Estimates for ideal, clean interfaces

formula & theory & separation work [J/m2] \\
\hline
V(110) (Im-3m) deposited on NiSi2(110) (Fm-3m) & ML-estimated r²SCAN+rVV10 & 4.25 \\
Ir(110) (Fm-3m) deposited on PrMg(100) (Pm-3m) & ML-estimated r²SCAN+rVV10 & 4.76 \\